Learned estimates of DFT results.

ML-DFT (r2SCAN) run on Au6MgSc5 [Immm, no. 71], neutral vacancy on the Au sublattice, Au-rich finished: formation energy = 1.89 eV
ML-DFT (r2SCAN) run on AgLi4Mg4Zn6Al5Te20 [I-4] finished: electronic permittivity by r2SCAN = 6.29
ML-hybrid DFT (HSE06) run on ordered MgSn0.5Ge0.5P2 [I-4, no. 82], Sb-for-Sn substitution (remark: further charges may be stable) finished: transition level above valence band (+1/0) = 1.69 eV
ML-r²SCAN+rVV10 run on Cu3B2P4C6 [P-43m, no. 215] finished: predicted band gap = 0.00 eV
ML-r²SCAN+U run on Fe3VLi2P2O9F5 [P312, no. 149] finished: formation energy = -2.55 eV per atom
ML-r²SCAN+rVV10 run on In2Ca3Se6 [C2/c, no. 15], (001) slab, from the bulk band edges finished: ionization potential = 5.65 eV
ML-DFT (r2SCAN) run on GaSeO4F [P-1, no. 2], (011) slab, from the bulk band edges finished: ionization potential = 10.16 eV
ML-r²SCAN+rVV10 run on Cs4IN5 [I4, no. 79] finished: mean electron effective mass = 1.39 electron masses